Properties predicted by machine learning (not simulated directly).

[ML-r²SCAN] TiPd3Au2 [Cmmm]: reflectance (550 nm) = 62.8 %
[ML-r²SCAN] Y3Al2Co6Rh [R-3]: reflectance (550 nm) = 56.7 %